A fitted model's guesses for possibly hypothetical materials:

[ML-r²SCAN with HSE06's shift] Si0.58B0.27Zr0.08Al0.07O1.83 glass (remark: a learned potential made the glass; this method failed a lab check): RI at 633 nm = 1.52
[ML-r²SCAN] ZnAg5Sn [P4/mmm]: formation energy per atom including spin-orbit coupling = 0.1 eV/atom
[ML-r²SCAN] NdRh4Ti8 intermetallic [I4/mmm]: T_vis of a 10 nm film = 22 %
[ML-r²SCAN+rVV10 with HSE06 band edges] CaSe(100) [Fm-3m]/LiH(100) [Fm-3m] interface: conduction band discontinuity ΔE_c (positive if higher in CaSe) = -0.6 eV